Machine-learning estimates, not calculations

When a Se$_\text{O}$-Fe$_\text{i}$ pair in argutite (germanium dioxide) is calculated with ML-predicted HSE06 hybrid DFT, the association energy for Se$_\text{O}^{•}$ + Fe$_\text{i}^{••}$ → (Se$_\text{O}$–Fe$_\text{i}$)$^{•••}$ (> 0 is attractive) is 0.19 eV.